# Estimates from a network trained on simulations for known or invented materials (not simulated directly)

Calculations on MgCrZrS₄ (P4/m, No. 83) with ML-DFT-r2SCAN yield a transverse sound speed of 2.63 km/s. With ML-DFT-r2SCAN, we obtain for Ca₃Y₃ScS₈ (R-3m, No. 166) a transverse sound speed of 3.74 km/s. With ML-DFT-r2SCAN, we obtain for CeGa₄ (I4/mmm, No. 139) a transverse sound speed of 1.75 km/s. Calculations on Li5AsCl2 (P21) with ML-DFT-r2SCAN yield a transverse sound speed of 2.81 km/s. Calculations on LaPd₂AsP (Immm, No. 71) with ML-DFT-r2SCAN yield a transverse sound speed of 2.30 km/s. Calculations on ScZrRu₂ (Fm-3m, No. 225) with ML-DFT-r2SCAN yield a transverse sound speed of 3.13 km/s. With ML-DFT-r2SCAN, we obtain for TmNiGa (C2/m, No. 12) a transverse sound speed of 2.00 km/s. Calculations on ScCo2RuB2 (Cmmm) with ML-DFT-r2SCAN yield a transverse sound speed of 4.29 km/s. Calculations on Mo2Pd3Zn (Pmm2) with ML-DFT-r2SCAN yield a transverse sound speed of 2.96 km/s. With ML-r2SCAN+rVV10, we obtain for In₂AlAsP₂ (C2, No. 5) a transverse sound speed of 2.90 km/s. With ML-r2SCAN+rVV10, we obtain for La10Cu2Au3S20 (F-43m) a transverse sound speed of 1.76 km/s. With ML-DFT-r2SCAN, we obtain for LiPb₂NiO₆ (P1, No. 1) a transverse sound speed of 2.46 km/s. With ML-r2SCAN+U, we obtain for CrTaSbO₆ (C2/c, No. 15) a transverse sound speed of 3.62 km/s. Calculations on MgIn₄CaS₈ (R3m, No. 160) with ML-r2SCAN+rVV10 yield a transverse sound speed of 2.11 km/s. With ML-DFT-r2SCAN, we obtain for NbNiPt₆W₂ (P2₁/m, No. 11) a transverse sound speed of 2.41 km/s. Calculations on LaTiNbIr₂ (I-4m2, No. 119) with ML-DFT-r2SCAN yield a transverse sound speed of 2.09 km/s. With ML-DFT-r2SCAN, we obtain for CuSi₂ (Pnnm, No. 58) a transverse sound speed of 3.57 km/s. Calculations on Ba2Mg9Ag10Ge3Pt4 (Cmmm) with ML-DFT-r2SCAN yield a transverse sound speed of 1.93 km/s. Calculations on Ti₄ZnC₂As (P-6m2, No. 187) with ML-DFT-r2SCAN yield a transverse sound speed of 3.84 km/s. With ML-r2SCAN+rVV10, we obtain for V₂AsPo₂ (Pmna, No. 53) a transverse sound speed of 1.68 km/s. Calculations on MnFe₃BAs₂ (P4₂/m, No. 84) with ML-DFT-r2SCAN yield a transverse sound speed of 2.70 km/s. Calculations on AgHf₂Se₄ (P3m1, No. 156) with ML-r2SCAN+rVV10 yield a transverse sound speed of 1.67 km/s. Calculations on Ti₄C₂O (C2/m, No. 12) with ML-DFT-r2SCAN yield a transverse sound speed of 5.02 km/s. Calculations on Na₆U₃Tl₄Cu₆S₁₄ (P1, No. 1) with ML-DFT-r2SCAN yield a transverse sound speed of 1.74 km/s. With ML-DFT-r2SCAN, we obtain for Er₂Pd₂In (P4/mbm, No. 127) a transverse sound speed of 1.91 km/s. With ML-r2SCAN+U, we obtain for La3Ca2O6 (I4/mmm) a transverse sound speed of 3.01 km/s. With ML-DFT-r2SCAN, we obtain for Zr16Ti3Pd12Pt (P4332) a transverse sound speed of 2.13 km/s. Calculations on Ti8Fe (I4/mmm) with ML-DFT-r2SCAN yield a transverse sound speed of 2.51 km/s. Calculations on AgFeAs₂O₇ (P-1, No. 2) with ML-r2SCAN+U yield a transverse sound speed of 2.74 km/s. Calculations on Mg₂U₁₂Ag₃Pt₃Au₁₂ (Cmmm, No. 65) with ML-DFT-r2SCAN yield a transverse sound speed of 1.47 km/s. Calculations on Ba₃(CoO₃)₂ (P6₃/mmc, No. 194) with ML-DFT-r2SCAN yield a transverse sound speed of 2.57 km/s. Calculations on Y₃PtZn (Fmmm, No. 69) with ML-DFT-r2SCAN yield a transverse sound speed of 1.79 km/s.